an ML model of the study of adsorption in HSE06 (starting from r2SCAN's structures) predicts that a (201)-oriented Ir$_{4}$Mg$_{7}$La$_{3}$ surface (space group #12) has a DFT-HSE06 adsorption energy of atomic hydrogen of -0.75 eV.
an ML model of the study of a defect (r2SCAN+rVV10, against HSE06's band edges) predicts that an interstitial Mg atom (Mg$_{\mathrm{i}}$) in SnLu$_{4}$Se$_{7}$ (space group #164) (remark: further charges may be stable) has a defect formation energy for a midgap Fermi level, minimized over the allowed atomic chemical potentials of 0.91 eV.
ML-DFT-r2SCAN predicts that CdSm$_{2}$Ge$_{2}$ (space group #127) has a Drude plasma energy ħΩ_p of 2.82 eV.
ML-r2SCAN+rVV10 gives amorphous W–Si–Se (42 at.% W, 20 at.% Si and 38 at.% Se) (remark: a learned potential made the glass) an E of 79 GPa.
ML-DFT-r2SCAN gives the (11-21) surface of PrPd2Al3 (space group P6/mmm) a work function of 3.96 eV.
ML-HSE06 with spin–orbit coupling gives the interface of In$_{0.9375}$Ga$_{0.0625}$As with Zn$_{0.5625}$Mg$_{0.4375}$Se, coherently strained to (001)-oriented GaSb (remark: this method failed a lab check) a conduction band discontinuity ΔE$_{c}$ (positive if higher in the second layer) of 1.00 eV.
ML-r2SCAN+rVV10 gives GaInF$_{6}$ (space group #148) a CBM effective mass of 0.52 m₀.
ML-r2SCAN+rVV10 with HSE06 band edges gives R-3m Sr3P2O8(01-12) on Fm-3m CrN(100) a valence band discontinuity ΔE$_{v}$ (positive if higher in the film) of -3.48 eV.
ML-r2SCAN+rVV10 with HSE06 band edges predicts that the Pt$_{3}$Sn (111)–YTaO$_{4}$ (010) (M′-fergusonite type) interface has a Schottky barrier Φ$_{n}$ of 1.62 eV.
ML-DFT-HSE06 gives Cs$_{2}$SeBr$_{2}$Cl$_{2}$O (space group #63) an estimated E$_{g}$ of 3.26 eV.
ML-DFT-r2SCAN predicts that Ir$_{3}$NiY$_{4}$ (space group #139) has an estimated E$_{g}$ of 0.00 eV.
ML-DFT-r2SCAN gives YPd3 on AlGaN2(000-1) an energy per unit interface area of 1.56 J m⁻².
ML-r2SCAN+rVV10 predicts that a dilute Rh impurity in As (space group #166) has an impurity solution energy relative to its pure element of 0.00 eV.
ML-r2SCAN+rVV10 predicts that amorphous aluminum strontium hafnium oxide (Sr/(Al+Sr+Hf) = 0.1, Hf/(Al+Sr+Hf) = 0.08) (remark: a learned potential made the glass) has a ρ of 3.92 g/cm^3.
ML-r2SCAN and r2SCAN+rVV10 predicts that HgMgGe$_{2}$P$_{4}$ (space group #82) has an ε$_{∞}$ of 10.7.
ML-DFT-HSE06 gives V$_{5}$BaRb$_{4}$O$_{15}$Cl (space group #75) an ε$_{∞}$ of 3.08.